Crystal	Symmetry	System	Theory	Remark	Result
Cu₄InPd₅	P4/mmm, tetragonal	-	ML-DFT-r2SCAN	-	stiffness matrix element C13 154 GPa
HfPRhZr	F-43m, cubic	-	ML-DFT-r2SCAN	-	interband contribution to ε_2 at 2 eV 17
niobium iron antimonide	F-43m, cubic	N-on-Sb substitution (N_Sb)	ML-r²SCAN with HSE06 band edges	further charges may be stable	trap depth E_c − E_t (-/0) 0.5 eV
Sn(100)/Ca-terminated orthorhombic perovskite-type CaSnO₃(010) stack	-	-	ML-r²SCAN+rVV10	-	metal–substrate distance 2.7 angstrom
CCaFe	P4/nmm, tetragonal	-	ML-r²SCAN+rVV10	-	interband contribution to ε_2 at 5 eV 6.1
O₅PdRuY	C2/c, monoclinic	-	ML-DFT-r2SCAN	-	stiffness matrix element C13 102 GPa
La₆P₂S₃Sb	C2/m, monoclinic	-	ML-r²SCAN+rVV10	-	interband contribution to ε_2 at 2 eV 2.1
Lu₄O₅	I4/m, tetragonal	evaluated at temperature T = 300 K	ML-DFT-r2SCAN	-	frequency below which phonons contribute 50% of κ_L 49 cm-1
LiO₆SbW	P312, trigonal	-	ML-r²SCAN+rVV10	-	transverse sound velocity 3.0 km s⁻¹
BaCa2S3	P-3m1	at 300 K	ML-r²SCAN+rVV10	-	frequency below which phonons contribute 50% of κ_L 61 cm-1
In3BiSc2S6	C2/m	-	ML-r²SCAN+rVV10	-	cell volume per atom 24 A^3/atom
BaCuTe2Se4	I-42m	-	ML-DFT-r2SCAN	-	interband contribution to ε_2 at 5 eV 6.5